Machine-learning estimates, not calculations

Formula  Symmetry  System  Method  Fixed-charge binding energy (q = -3) [eV]
monoclinic HfO2  P21/c  complex of La on the Hf site and a V_Hf vacancy  ML-HSE06  0.77